Surrogate-model predictions

The (B_Hf + La_Hf) complex in monoclinic hafnium oxide was studied in ML-HSE06, where its pairing energy (positive = bound) for (B_Hf-La_Hf)⁰ from B_Hf⁰ + La_Hf⁰ equals 1.98 eV.